Estimates for ideal, clean interfaces

ML-estimated r2SCAN+rVV10 run on TaN(11-20) [P-6m2] on top of orthorhombic CsS(011) (remark: this method failed a lab check: work of separation) finished: work of separation = 1.8 J m-2
ML-estimated r2SCAN+rVV10 run on hexagonal NiSb(0001) on top of hexagonal CuS(0001) finished: work of separation = 3 J m-2
ML-estimated r2SCAN+rVV10 run on tetragonal Ba3In2O6(001) on top of defect chalcopyrite ZnIn2Te4(100) finished: work of separation = 0.4 J m-2
ML-estimated r2SCAN+rVV10 run on Pnma ZrGe(110) on Cmcm NbB(010) finished: work of separation = 3.5 J m-2
ML-estimated r2SCAN+rVV10 run on cubic Laves phase NdMg2(110) on top of tetragonal TiGa3(112) finished: work of separation = 2.3 J m-2
ML-estimated r2SCAN+rVV10 run on tetragonal MnO2(100) on top of tetragonal CdSnP2(110) finished: work of separation = 1.2 J m-2
ML-estimated r2SCAN+rVV10 run on CrB-type TaB(010) on top of cubic BaTe(100) (remark: this method failed a lab check: work of separation) finished: work of separation = 1.5 J m-2
ML-estimated r2SCAN+rVV10 run on hexagonal Mg(10-11) on top of AlB2-type ThNi2(10-10) finished: work of separation = 2.9 J m-2
ML-estimated r2SCAN+rVV10 run on hexagonal WC(10-10) on top of rhombohedral CaPdF6(11-20) (remark: this method failed a lab check: work of separation) finished: work of separation = 1.3 J m-2
ML-estimated r2SCAN+rVV10 run on Fm-3m PbTe(111) on P63/m Ca5P3O12F(0001) finished: work of separation = 0.5 J m-2
ML-estimated r2SCAN+rVV10 run on Pm-3n W(100) on Pm-3m TiTc(100) finished: work of separation = 6.1 J m-2
ML-estimated r2SCAN+rVV10 run on loellingite FeAs2(010) on top of cubic PbS(100) finished: work of separation = 0.4 J m-2
ML-estimated r2SCAN+rVV10 run on face-centered cubic Au(110) on top of cubic ScPd3(111) finished: work of separation = 2.8 J m-2
ML-estimated r2SCAN+rVV10 run on Fd-3m Mg2GeO4(110) on I4mm Pb2ZrTiO6(100) [perovskite (110)] finished: work of separation = 3.2 J m-2
ML-estimated r2SCAN+rVV10 run on Pm-3m MgPd(100) on Fm-3m Co(111) finished: work of separation = 2.9 J m-2
ML-estimated r2SCAN+rVV10 run on tetragonal Nb4O5(100) on top of hexagonal Nb3Se4(10-10) finished: work of separation = 2.5 J m-2
ML-estimated r2SCAN+rVV10 run on F-43m CdTe(100) on F-43m BP(110) finished: work of separation = 0.4 J m-2
ML-estimated r2SCAN+rVV10 run on antiperovskite Ti3AlC(110) on top of cubic LuPd(110) finished: work of separation = 3 J m-2
ML-estimated r2SCAN+rVV10 run on Fm-3m Au(111) on I-42d ZnSiAs2(110) (remark: this method failed a lab check: work of separation) finished: work of separation = 1.4 J m-2
ML-estimated r2SCAN+rVV10 run on cubic Ca(100) on top of hexagonal Ta2GaC(0001) finished: work of separation = 2.2 J m-2
ML-estimated r2SCAN+rVV10 run on tetragonal Zr3Te(101) on top of orthorhombic CuSbS2(001) (remark: this method failed a lab check: work of separation) finished: work of separation = 2.7 J m-2
ML-estimated r2SCAN+rVV10 run on L12-ordered CuAu3(110) on top of tetragonal AgIn5Se8(001) (remark: this method failed a lab check: work of separation) finished: work of separation = 1 J m-2
ML-estimated r2SCAN+rVV10 run on tetragonal Mo5Si3(100) on top of hexagonal MgB2(10-10) finished: work of separation = 5 J m-2
ML-estimated r2SCAN+rVV10 run on rhombohedral MgPdF6(01-12) on top of HfO2(010) [Pbca] finished: work of separation = 1.5 J m-2